Surrogate-model predictions

monoclinic hafnium oxide (#14), defect pair of an O interstitial and the vanadium interstitial | estimated HSE06 (remark: shallow levels aren't counted) | E(2-/3-) - E_VBM 5.32 eV